Estimates for ideal, clean interfaces

P2/c ScNbO$_{4}$(110) with a Pm$\bar{3}$m TmTl(100) overlayer; surrogate r2SCAN+rVV10 (remark: this method failed a lab check: work of separation); work of separation: 2.3 J/m²
Fm$\bar{3}$m PbSe(100) with an Immm Na$_{2}$PtO$_{2}$(010) overlayer; surrogate r2SCAN+rVV10; work of separation: 0.76 J/m²
R$\bar{3}$ Ba$_{2}$BiSbO$_{6}$(10$\bar{1}$1) with a Pm$\bar{3}$m BaNbO$_{3}$(111) overlayer; surrogate r2SCAN+rVV10 (remark: this method failed a lab check: work of separation); work of separation: 2.17 J/m²
P6$_{3}$/mmc NiSb(10$\bar{1}$1) with a Cmcm LaRh(001) overlayer; surrogate r2SCAN+rVV10; work of separation: 2.41 J/m²
I$\bar{4}$2d MgGeAs$_{2}$(110) with a F$\bar{4}$3m AlAs(110) overlayer; surrogate r2SCAN+rVV10; work of separation: 1.68 J/m²
Cmcm SrSn(010) with an I4/mcm Nb$_{5}$Ge$_{3}$(211) overlayer; surrogate r2SCAN+rVV10; work of separation: 1.22 J/m²
F$\bar{4}$3m CdTe(110) with an I$\bar{4}$2d ZnSnAs$_{2}$(110) overlayer; surrogate r2SCAN+rVV10; work of separation: 0.44 J/m²
P6$_{3}$/mmc Ti$_{3}$Al(10$\bar{1}$0) with a P6/mmm HfB$_{2}$(10$\bar{1}$1) overlayer; surrogate r2SCAN+rVV10; work of separation: 4.18 J/m²
Cmc2$_{1}$ Si$_{2}$N$_{2}$O(110) with a Fm$\bar{3}$m Co$_{2}$MnSn(111) overlayer; surrogate r2SCAN+rVV10 (remark: this method failed a lab check: work of separation); work of separation: 2.44 J/m²
film of cubic K2PtCl6(100) on tetragonal Ca4As2O(001); surrogate r2SCAN+rVV10; work of separation: 0.55 J/m²
Fm$\bar{3}$m LiBr(110) with a Fm$\bar{3}$m BaF$_{2}$(110) overlayer; surrogate r2SCAN+rVV10; work of separation: 0.63 J/m²
P4/nmm HfSiS(001) with a P4$_{2}$/n Nb$_{3}$Si(100) overlayer; surrogate r2SCAN+rVV10; work of separation: 2 J/m²
Fm-3m Pt(111) on P-3m1 SnS2(0001); surrogate r2SCAN+rVV10 (remark: this method failed a lab check: work of separation); work of separation: 1.13 J/m²
Fm-3m Au(100) on P4/mmm MnPt(001); surrogate r2SCAN+rVV10; work of separation: 3.98 J/m²
Ag(001)/GaPO$_{4}$(01$\bar{1}$2) stack; surrogate r2SCAN+rVV10 (remark: this method failed a lab check: a work of adhesion's change between two substrates); work of separation: 0.54 J/m²
Ga(010) on TiO2(001) (brookite structure); surrogate r2SCAN+rVV10 (remark: this method failed a lab check: a work of adhesion's change between two substrates); work of separation: 0.75 J/m²
Na(110)/Si-terminated Mo$_{5}$Si$_{3}$(110) stack; surrogate r2SCAN+rVV10 (remark: this method has passed no lab check, and failed one on pairs that react); work of separation: 1.31 J/m²
Pnnm OsSb$_{2}$(010) with a P$\bar{3}$m1 Ta$_{2}$C(01$\bar{1}$1) overlayer; surrogate r2SCAN+rVV10 (remark: this method failed a lab check: work of separation); work of separation: 2.15 J/m²
I$\bar{4}$2m Cu$_{2}$CdSnTe$_{4}$(001) with a P3m1 CuScS$_{2}$(11$\bar{2}$0) overlayer; surrogate r2SCAN+rVV10; work of separation: 0.98 J/m²
P4/mbm Hf3Si2(100) on R-3m NaTmS2(10-14); surrogate r2SCAN+rVV10 (remark: this method failed a lab check: work of separation); work of separation: 1.67 J/m²
Fm-3m Fe3Si(100) on P-3m1 MgBr2(0001); surrogate r2SCAN+rVV10 (remark: this method failed a lab check: work of separation); work of separation: 0.22 J/m²
Fm$\bar{3}$m Mg$_{2}$Sn(111) with an Im$\bar{3}$m Ta(111) overlayer; surrogate r2SCAN+rVV10 (remark: this method failed a lab check: work of separation); work of separation: 3.05 J/m²
I4$_{1}$/amd HfSiO$_{4}$(110) with a Pm$\bar{3}$m Na$_{3}$OCl(100) overlayer; surrogate r2SCAN+rVV10; work of separation: 0.82 J/m²
Fm-3m Ac(110) on Cmcm YGe3(010); surrogate r2SCAN+rVV10; work of separation: 2.77 J/m²